Surrogate-model predictions

film of tetragonal yttrium tetraboride (100) on hexagonal lanthanum fluoride selenide (0001); ML-predicted r2SCAN+rVV10 (remark: this method failed a lab check: work of separation); ideal work of separation (W_sep) 2.02 J/m^2
film of face-centered cubic silver(111) on tetragonal ditantalum boride (101); ML-predicted r2SCAN+rVV10; ideal work of separation (W_sep) 2.73 J/m^2
film of cubic TbHg(111) on C11b TaNi₂(110); ML-predicted r2SCAN+rVV10; ideal work of separation (W_sep) 3.11 J/m^2
film of cubic YPo(100) on tetragonal MnIr(101); ML-predicted r2SCAN+rVV10; ideal work of separation (W_sep) 2.48 J/m^2